Cu11Ti3As4P6 (space group P-62c, No. 190) by ML-r²SCAN+rVV10 → Im ε_inter at ħω = 1.25 eV 27.6